Estimated by a model fitted to DFT

ML-predicted HSE06 hybrid DFT gives an In_{Sr}-Fe_{Ti} pair in tetragonal strontium titanium trioxide (remark: shallow levels aren't counted) an E(+2/+3) - E_VBM of 0.37 eV.
ML-predicted HSE06 hybrid DFT gives a W_{In}-Mo_{In} pair in bixbyite diindium trioxide (Ia-3, #206) (remark: shallow levels aren't counted) an E(+5/+6) - E_VBM of 0.87 eV.
estimated HSE06 hybrid DFT predicts that a Hf_{i}-V_{O} pair in ferroelectric orthorhombic hafnium(IV) oxide (remark: shallow levels aren't counted) has an E(0/+1) - E_VBM of 4.49 eV.
ML-HSE06 hybrid DFT gives a Mg_{Zn}-Lu_{Zn} pair in zinc telluride (remark: shallow levels aren't counted) an E(-1/+1) - E_VBM of 2.17 eV.
ML-predicted HSE06 hybrid DFT gives a F_{O}-Be_{Hf} pair in ordered Hf0.5Zr0.5O2 (Pc, #7) (ordered alloy) (remark: shallow levels aren't counted) an E(-3/-1) - E_VBM of 5.53 eV.
ML-predicted HSE06 hybrid DFT gives a defect pair of a vanadium interstitial and a Co interstitial in elemental silicon (remark: shallow levels aren't counted) an E(0/+1) - E_VBM of 0.75 eV.
ML-HSE06 hybrid DFT gives Mo on Al's site next to O on La's site in rhombohedral LaAlO3 (R-3c) (remark: shallow levels aren't counted) an E(-2/-1) - E_VBM of 3.39 eV.
estimated HSE06 hybrid DFT predicts that a V_{O}-Ta_{Be} pair in wurtzite beryllium monoxide (P63mc, #186) (remark: shallow levels aren't counted) has an E(0/+1) - E_VBM of 6.14 eV.
ML-HSE06 hybrid DFT gives As on Zn's site next to Hf on In's site in InGaZnO4 (P2/m) (an ordered alloy) (remark: shallow levels aren't counted) an E(+3/+4) - E_VBM of 1.48 eV.
ML-predicted HSE06 hybrid DFT gives a Lu_{Si}-Li_{Si} pair in β-trisilicon tetranitride (remark: shallow levels aren't counted) an E(-4/-3) - E_VBM of 3.5 eV.
ML-estimated HSE06 hybrid DFT gives a Fe_{i}-In_{Si} pair in zirconium(IV) silicate (I41/amd, #141) (remark: shallow levels aren't counted) an E(+1/+2) - E_VBM of 1.84 eV.
estimated HSE06 hybrid DFT gives a V_{N}-Ta_{Al} pair in aluminium nitride (remark: shallow levels aren't counted) an E(+2/+3) - E_VBM of 2.14 eV.
ML-HSE06 hybrid DFT predicts that a C_{i}-Si_{Ga} pair in gallium mononitride (remark: shallow levels aren't counted) has an E(+1/+2) - E_VBM of 1.18 eV.
ML-predicted HSE06 hybrid DFT predicts that the complex formed by a H interstitial defect and Mn on the Y site in cubic yttrium oxide (Ia-3) (remark: shallow levels aren't counted) has an E(0/+1) - E_VBM of 2.17 eV.
estimated HSE06 hybrid DFT predicts that an O_{i}-Zn_{Ge} pair in germanium (remark: shallow levels aren't counted) has an E(-1/0) - E_VBM of 0.08 eV.
ML-HSE06 hybrid DFT gives a Ga_{Ge}-Ag_{Ge} pair in tetragonal germanium(IV) oxide (remark: shallow levels aren't counted) an E(-2/-1) - E_VBM of 1.36 eV.